Estimates for ideal, clean interfaces

ML-estimated r²SCAN+rVV10 predicts that MgSe(100)/triclinic HfZrO$_{4}$(001) [baddeleyite (001)] has a work of separation (WoS) of 0.82 J m-2. ML-estimated r²SCAN+rVV10 gives HoAuSn(110)/TlBr(110) a work of separation (WoS) of 1.03 J m-2. ML-estimated r²SCAN+rVV10 predicts that Im-3m Ta(100) on P6/mmm AlB2(10-12) has a work of separation (WoS) of 4.26 J m-2. ML-estimated r²SCAN+rVV10 gives Fm-3m PrH2(111) on Im-3m Nb(111) a work of separation (WoS) of 2.39 J m-2. ML-estimated r²SCAN+rVV10 predicts that Cr$_{3}$Si(110)/Au(110) has a work of separation (WoS) of 3.82 J m-2. ML-estimated r²SCAN+rVV10 predicts that CoPt(001)/La$_{2}$BiO$_{2}$(101) has a work of separation (WoS) of 2.09 J m-2. ML-estimated r²SCAN+rVV10 predicts that Pt(111)/Ca$_{2}$Ga$_{2}$O$_{5}$(010) (remark: this method failed a lab check: work of separation) has a work of separation (WoS) of 1.61 J m-2. ML-estimated r²SCAN+rVV10 predicts that TeO$_{2}$(101)/RuGa$_{2}$(010) has a work of separation (WoS) of 1.49 J m-2. ML-estimated r²SCAN+rVV10 gives ZrN(100)/ε-GaSe(0001) (remark: this method failed a lab check: work of separation) a work of separation (WoS) of 0.93 J m-2. ML-estimated r²SCAN+rVV10 gives Hf(0001) on TaB(111) (CrB structure) (remark: this method has passed no lab check, and failed one on pairs that react) an interfacial cleavage energy of 4.88 J m-2. ML-estimated r²SCAN+rVV10 gives Pt(111)/B$_{6}$P(0001) (remark: this method failed a lab check: work of separation) a work of separation (WoS) of 4.49 J m-2. ML-estimated r²SCAN+rVV10 predicts that Fm-3m Al(100) on I-4 Cu2ZnGeTe4(001) (remark: this method failed a lab check: work of separation) has a work of separation (WoS) of 1.11 J m-2. ML-estimated r²SCAN+rVV10 predicts that Ba$_{2}$CaWO$_{6}$(112)/CrSBr(001) has a work of separation (WoS) of 0.39 J m-2. ML-estimated r²SCAN+rVV10 gives Pm-3m HfRu(110) on Fm-3m Pd(100) a work of separation (WoS) of 5.16 J m-2. ML-estimated r²SCAN+rVV10 predicts that NbRuSb(110)/SrTe(100) has a work of separation (WoS) of 0.93 J m-2. ML-estimated r²SCAN+rVV10 gives rhombohedral LaAlO$_{3}$(11$\bar{2}$0)/LiB$_{3}$O$_{5}$(100) a work of separation (WoS) of 1.85 J m-2. ML-estimated r²SCAN+rVV10 predicts that I-42m Cu2CdGeTe4(110) on F-43m InP(110) has a work of separation (WoS) of 0.87 J m-2. ML-estimated r²SCAN+rVV10 gives ScNi$_{2}$(100)/ThGe(100) a work of separation (WoS) of 2.67 J m-2. ML-estimated r²SCAN+rVV10 gives V$_{3}$B$_{2}$(201)/Li$_{2}$Te(110) (remark: this method failed a lab check: work of separation) a work of separation (WoS) of 1.28 J m-2. ML-estimated r²SCAN+rVV10 gives I4/mcm V5Si3(110) on P6/mmm CoSn(0001) a work of separation (WoS) of 4.72 J m-2. ML-estimated r²SCAN+rVV10 predicts that PtSb(10$\bar{1}$1)/WSi$_{2}$(110) has a work of separation (WoS) of 2.78 J m-2. ML-estimated r²SCAN+rVV10 gives Hf(10$\bar{1}$0)/CaF$_{2}$(111) (remark: this method failed a lab check: work of separation) a work of separation (WoS) of 1.04 J m-2. ML-estimated r²SCAN+rVV10 predicts that LiPd(0001)/Pd$_{5}$B$_{2}$(100) has a work of separation (WoS) of 2.84 J m-2. ML-estimated r²SCAN+rVV10 predicts that I4/mcm Ta2Si(112) on Fm-3m Co2MnSi(111) has a work of separation (WoS) of 4.57 J m-2.